| crystal | method | remark | result |
|---|---|---|---|
| amorphous Ta51Mg29Hf16Zr4 oxide | ML-DFT (r2SCAN) | a learned potential made the glass | static dielectric constant ε$_{0}$ 17.2 |
| Y in Cu at 850 K | ML-DFT (r2SCAN) | - | intergranular segregation free energy -1.40 eV |